README: all listed values are machine-learned estimates of what the stated method would give and should not be cited as calculations or measurements. Some random noise has been added.

For Ca(001) on ReB2(11-20) with Zr at an areal density of 4.5 nm^-2 trapped beneath the film (remark: this method has passed no lab check, and failed one on pairs that react), the relaxed work of separation at the estimated r2SCAN+rVV10 level of theory is 2.5 J m⁻².
Note on the a-Ga2O3/Si3Ge(001) heterointerface hosting vanadium at an interstitial site (remark: an idealized interface; a learned potential made the glass): segregation energy per atom (most stable interface position minus a position inside the semiconductor) with estimated r²SCAN is about -3.13 eV.
The predicted binding energy (positive if they attract) (between neutral defects) for the V_O-Pd_Sn complex in α-SnO, using estimated HSE06, is 2.1 eV.
For the binding energy (positive if they attract) (between neutral defects) of a substitutional Ba impurity complexed with a substitutional Ca impurity in silicon, estimated HSE06 yields about 2.5 eV.
The estimated r²SCAN value of the segregation energy (dopant energy at the best interface site minus that inside the semiconductor) for a single Sb atom replacing Si at the boundary between Si(110) and a film of Sc2Pt (remark: an idealized interface) is -1.1 eV.
